ML-DFT (r2SCAN) predicts that a (100)-oriented surface of Ba₃MnO₅ (space group P2₁) has an ionization potential of 2.5 eV.